Calculated results with some random noise added

approximate HSE06 gives a complex of sulfur replacing an oxygen atom and a tungsten atom occupying a hafnium site in monoclinic HfO2 (P21/c) (remark: S_O–W_Hf(+6) may not be converged; the host may rearrange around S_O–W_Hf(+6); a level of S_O–W_Hf may be missing) a transition level above valence band (+6/+4) of 1.11 eV.